Surrogate-model predictions

Within surrogate r2SCAN meta-GGA, vanadium migration by the interstitial mechanism in SiC (P63mc) (4H, charge 0) is found to have a migration barrier of 2.8 eV.
Within surrogate HSE06 hybrid DFT, a Cd–Zn defect pair (Cd_Al–Zn_Al) in alpha-Al2O3 (R-3c, no. 167) is found to have a binding energy (positive if they attract) (Cd_Al(+1) + Zn_Al(+1) → Cd_Al–Zn_Al(+2)) of -0.11 eV.
C on O's site next to Zn on Sc's site in cubic Sc2O3 (Ia-3) was studied in surrogate HSE06 hybrid DFT (remark: shallow levels aren't counted), where its transition level above valence band (+1/-1) equals 3.63 eV.
A C–Nb defect pair (C_N–Nb_Ga) in Ga1 N1 was studied in ML-HSE06 hybrid DFT, where its binding energy (positive if they attract) (Fermi level at the conduction band's bottom) equals 0.3 eV.
A vacancy of Si next to interstitial Fe in diamond cubic Si (Fd-3m) was studied in ML-estimated HSE06 hybrid DFT (remark: shallow levels aren't counted), where its transition level above valence band (+1/0) equals 0.12 eV.
C on O's site next to Ca on Sn's site in rutile SnO2 (P42/mnm) was studied in ML-HSE06 hybrid DFT (remark: shallow levels aren't counted), where its transition level above valence band (+2/0) equals 2.45 eV.
A Ca–Mn defect pair (Ca_Ga–Mn_Ga) in monoclinic Ga2O3 was studied in ML-HSE06 hybrid DFT (remark: shallow levels aren't counted), where its transition level above valence band (+1/0) equals 1.01 eV.
A Sn–Mn defect pair (Sn_In–Mn_i) in CuAu-I ordered InGaAs2 (long-range-ordered alloy) was studied in ML-estimated HSE06 hybrid DFT, where its binding energy (positive if they attract) (Sn_In(+1) + Mn_i(+1) → Sn_In–Mn_i(+2)) equals -0.22 eV.
Migration of the Cl interstitial in Mg1 O1 (q = +1) was studied in ML-estimated r2SCAN meta-GGA, where its migration barrier equals 1.97 eV.
Ca on Si's site next to Fe on Si's site in alpha-quartz SiO2 (P3221) was studied in estimated HSE06 hybrid DFT (remark: shallow levels aren't counted), where its transition level above valence band (0/-1) equals 2.56 eV.
Within ML-HSE06 hybrid DFT, Al on Zr's site next to Li on Hf's site in HfZrO4 (Pc) (an ordered alloy) (remark: shallow levels aren't counted) is found to have a transition level below conduction band (-1/-2) of 4.11 eV.
Within ML-HSE06 hybrid DFT, a Zr–H defect pair (Zr_Hf–H_i) in monoclinic HfO2 (P2_1/c, no. 14) is found to have a binding energy (positive if they attract) (Zr_Hf(0) + H_i(-1) → Zr_Hf–H_i(-1)) of 0.11 eV.
A Ba–C defect pair (Ba_Zr–C_O) in monoclinic ZrO2 was studied in ML-estimated HSE06 hybrid DFT, where its binding energy (positive if they attract) (between neutral defects) equals 4.71 eV.
A Si–Cu defect pair (Si_B–Cu_i) in h-BN (P6_3/mmc, no. 194) was studied in estimated HSE06 hybrid DFT, where its binding energy (positive if they attract) (Si_B(0) + Cu_i(+1) → Si_B–Cu_i(+1)) equals 0.67 eV.
Within ML-estimated HSE06 hybrid DFT, migration of the S interstitial in Ge1 Si1 (F-43m, no. 216) (ordered zinc-blende, q = -2) is found to have a migration barrier of 1.33 eV.
Migration of the Zr interstitial in La2 O3 (P-3m1, no. 164) (hexagonal, q = +4) was studied in ML-estimated r2SCAN meta-GGA, where its migration barrier equals 1.74 eV.
Ba on In's site next to Be on In's site in bixbyite In2O3 (Ia-3) was studied in surrogate HSE06 hybrid DFT, where its binding energy (positive if they attract) (Ba_In(-1) + Be_In(0) → Ba_In–Be_In(-1)) equals 0.91 eV.
Mo on Ca's site next to a vacancy of F in CaF2 (Fm-3m) was studied in estimated HSE06 hybrid DFT (remark: shallow levels aren't counted), where its transition level above valence band (+3/+2) equals 3.75 eV.
An Al–In defect pair (Al_Ge–In_Ge) in Ge was studied in ML-HSE06 hybrid DFT (remark: shallow levels aren't counted), where its transition level above valence band (0/-1) equals 0.15 eV.
Within surrogate r2SCAN meta-GGA, migration of the Pd interstitial in Al1 N1 (q = +2) is found to have a migration barrier of 1.53 eV.
A La–Se defect pair (La_O–Se_O) in rhombohedral perovskite LaAlO3 was studied in ML-estimated HSE06 hybrid DFT, where its binding energy (positive if they attract) (between neutral defects) equals 0.67 eV.
Within estimated HSE06 hybrid DFT, a Sb–F defect pair (Sb_Hf–F_i) in zircon-type HfSiO4 (remark: shallow levels aren't counted) is found to have a transition level below conduction band (0/-2) of 2.69 eV.
Migration of the Pd interstitial in As1 Ga1 (q = 0) was studied in estimated r2SCAN meta-GGA, where its migration barrier equals 0.35 eV.
Within ML-predicted HSE06 hybrid DFT, an As–Be defect pair (As_S–Be_Mo) in 2H-MoS2 (remark: shallow levels aren't counted) is found to have a transition level above valence band (-1/-2) of 1.05 eV.
Within ML-predicted HSE06 hybrid DFT, a Cu–Li defect pair (Cu_i–Li_i) in O1 Zn1 is found to have a binding energy (positive if they attract) (Cu_i(+2) + Li_i(+1) → Cu_i–Li_i(+3)) of -0.82 eV.
A Hf–Te defect pair (Hf_Si–Te_N) in β-Si3N4 was studied in surrogate HSE06 hybrid DFT, where its binding energy (positive if they attract) (Hf_Si(0) + Te_N(+2) + h⁺ → Hf_Si–Te_N(+3)) equals 0.93 eV.
Within estimated r2SCAN meta-GGA, migration of the Mn interstitial in Li1 O3 Ta1 (R3c, no. 161) (rhombohedral, q = +2) is found to have a migration barrier of 1.36 eV.
Within ML-predicted HSE06 hybrid DFT, a Sn–Ta defect pair (Sn_In–Ta_In) in In1 P1 is found to have a binding energy (positive if they attract) (Sn_In(+1) + Ta_In(+1) → Sn_In–Ta_In(+2)) of -0.27 eV.
Within estimated HSE06 hybrid DFT, a C–Cl defect pair (C_O–Cl_O) in rutile TiO2 (remark: shallow levels aren't counted) is found to have a transition level above valence band (+1/-1) of 2.6 eV.